ML-r2SCAN+rVV10 gives the LaScO3 (010) (orthorhombic perovskite structure)/CuZn (110) interface (remark: this method failed a lab check) a work of separation of 1.3 J/m².

ML-r2SCAN meta-GGA predicts that a neutral O vacancy in NaGdCr2O8 [P43] (O-rich) has a formation energy of 2.9 eV.